# Predictions of a model fitted to DFT for real and hypothetical materials (not calculations)

monoclinic Ag2B2Te3O in C2 | ML-DFT-r2SCAN | splitting between the lowest and second-lowest conduction bands: 0.77 eV
trigonal CsCuGa2H8 in P-3 | ML-r2SCAN+rVV10 | splitting between the lowest and second-lowest conduction bands: 0.79 eV
tetragonal AgZn2GaS4 in I-42m | ML-DFT-r2SCAN | splitting between the lowest and second-lowest conduction bands: 1.31 eV
orthorhombic Sr2GeF8 in Pnnm | ML-r2SCAN+rVV10 | splitting between the lowest and second-lowest conduction bands: 0.79 eV
LiZnScF6 in P-31c | ML-DFT-r2SCAN | splitting between the lowest and second-lowest conduction bands: 0.03 eV
monoclinic Ti2Pd2SnAl in Pm | ML-DFT-r2SCAN | splitting between the lowest and second-lowest conduction bands: 0.03 eV
hexagonal LaMg3As3 in P6_3mc | ML-r2SCAN+rVV10 | splitting between the lowest and second-lowest conduction bands: 0.02 eV
trigonal Mg2Sb4SiI8 in P3m1 | ML-r2SCAN+rVV10 | splitting between the lowest and second-lowest conduction bands: 0.30 eV
C16H19NO3S in P1 | ML-r2SCAN+rVV10 | splitting between the lowest and second-lowest conduction bands: 0.25 eV
tetragonal BaCaCoN2 in P4/nmm | ML-DFT-r2SCAN | splitting between the lowest and second-lowest conduction bands: 0.11 eV
rhombohedral ThNI in R-3m | ML-DFT-r2SCAN | splitting between the lowest and second-lowest conduction bands: 1.15 eV
PbSn3(PO4)4 in P4/mmm | ML-DFT-r2SCAN | splitting between the lowest and second-lowest conduction bands: 0.18 eV